# Values estimated by a neural network

* CoPb2 (110) surface (I4/mcm): ML-RPBE adsorption energy of N by RPBE 0.57 eV
* Ba5AcIn4 (Amm2): ML-r2SCAN formation energy -0.45 eV per atom
* Fe4B4Se3O9 (I41/acd): ML-r2SCAN formation energy -1.71 eV per atom
* BaSr3Ti4O12 (I4mm), hafnium incorporated on the titanium sublattice (HfTi): an ML model of the study of a defect (r2SCAN, against HSE06's band edges, with one trapped carrier's self-interaction removed) (remark: further charges may be stable) defect's formation energy in mid-gap, under the growth that favours it -0.12 eV
* Cs3AsPb3Se8 (Pnma): ML-r2SCAN formation energy -0.79 eV per atom
* Li6Ir5O6F5 (P6_3/mmc): ML-r2SCAN+rVV10 predicted band gap 0.00 eV
* Cs2Pb4O7 (F-43m): ML-r2SCAN shear modulus 23.7 GPa
* F-43m GaSb(110) on I-42d CuGaSe2(110): ML-r2SCAN+rVV10 with HSE06 band edges valence offset (film less substrate) 0.68 eV
* As4Te3S3 (010) surface (Pmc2_1): an ML model of the study of adsorption in HSE06 (starting from r2SCAN's structures) adsorption energy of CO by HSE06 -0.04 eV
* As2Te3(100) on SrAgSb(0001) (P6_3/mmc): ML-r2SCAN+rVV10 with HSE06 band edges valence offset (film less substrate) -0.99 eV
* Cu(001) coating on ScPO4(100): ML-r2SCAN+rVV10 with HSE06 band edges electron barrier 1.96 eV
* CuAu(101) coating on YTaO4(−111): ML-r2SCAN+rVV10 with HSE06 band edges electron barrier 2.03 eV
* Ba2ScGeC3S9 (011) surface (P-1), from the bulk band edges: ML-r2SCAN ionization potential 5.75 eV
* GeO2 (P3_121), oxygen self-interstitial (O_{i}): ML-DD-RSH-CAM (remark: further charges may be stable) transition level above valence band (0/-1) 5.63 eV
* TiAlN2(001) [rock salt (100)] on a hexagonal MoTe2(0001) substrate: ML-r2SCAN+rVV10 (remark: this method failed a lab check) work of separation 0.99 J/m²
* ZrMo2 on a Ge(110) substrate: ML-r2SCAN interface energy 0.05 J/m²
* amorphous Y16.6Si12.7Al10.3O49.5N10.9: ML-r2SCAN (remark: a learned potential made the glass) formation energy -2.99 eV/atom
* Rb4KZn3F12 (Im-3m): ML-r2SCAN formation energy -2.73 eV per atom
* ML GeSe contacted by Nb(110): ML-r2SCAN+rVV10 unrelaxed work of separation 4.53 J/m²
* amorphous SiO2/HfO2 with a mixed-oxide dipole layer (75% Na, 25% Pm): ML-r2SCAN (remark: a learned potential made the glass; this method failed a lab check; the HfO2 is largely crystalline) threshold shift -1.371 V
* KInO (P1): ML-r2SCAN static dielectric constant 10.5
* Ca2GeSiP4 (I-4): ML-r2SCAN (remark: without LO-TO splitting) highest zone-center phonon frequency 468 cm⁻¹
* Sc3Cd in contact with amorphous ZrO2: ML-r2SCAN (remark: a learned potential made the glass; this method failed a lab check) effective work function 3.60 eV
* Ni2P on a Si(001) substrate, with C segregation: ML-r2SCAN with HSE06 band edges (remark: this method failed a lab check) electron barrier 0.58 eV